Surrogate-model predictions

Q: What does ML-predicted HSE06 give for a single H interstitial adjacent to Fe on the Al sublattice in sapphire (Al2O3) (remark: shallow levels aren't counted)?
A: The transition level above valence band (+1/0) is 3.22 eV.

Q: What does estimated HSE06 give for the Fe_B-In_B complex in cubic BN (remark: shallow levels aren't counted)?
A: The thermodynamic 0/-1 level above the valence band is 3.97 eV.

Q: What does ML-HSE06 give for the F_O substitutional defect directly beside interstitial Na in monoclinic HfO2 in P21/c (remark: shallow levels aren't counted)?
A: The -1/-2 level, VBM-referenced is 5.63 eV.